These calculated values have been blurred a little, so none is exact

At the approximate hybrid DFT (HSE06) level, Al on Zr's site next to La on Hf's site in HfZrO4 (Pc) (an ordered alloy) (remark: the host may rearrange around Al_Zr–La_Hf(+2); the host may rearrange around Al_Zr–La_Hf(+1)) shows a (2+/+) thermodynamic transition level below the conduction band edge of 5.63 eV.

At the approximate hybrid DFT (HSE06) level, Ca on Al's site next to a vacancy of Al in wurtzite AlN (P63mc) (remark: Ca_Al–v_Al(-4) may not be converged; Ca_Al–v_Al can rearrange into a lower defect) shows a (3-/4-) thermodynamic transition level below the conduction band edge of 2.64 eV.

At the approximate hybrid DFT (HSE06) level, a defect pair of substitutional F on the O site and substitutional F on the O site in cubic scandia shows a (0/-) thermodynamic transition level below the conduction band edge of 0.22 eV.